Output of a DFT surrogate for possibly hypothetical materials.

orthorhombic Ni3 V1 (#59) / ML-r2SCAN meta-GGA / cohesive energy per atom: 4.9 eV per atom
orthorhombic Se2 Sr3 Te1(010) surface (#71), from the bulk band edges / ML-r2SCAN meta-GGA / E_vac − E_CBM: 2.3 eV
a-Te–Zr–Zn–Hf–O (23.8 at.% Te, 5.2 at.% Zr, 3.4 at.% Zn, 2.1 at.% Hf and 65.5 at.% O) / ML-r2SCAN with HSE06's shift (remark: a learned potential made the glass; this method failed a lab check) / index of refraction at 633 nm: 2.12
tetragonal F6 Mg1 Zn2 (#136) / ML-r2SCAN meta-GGA / electronic band gap at the r2SCAN level without SOC: 5.1 eV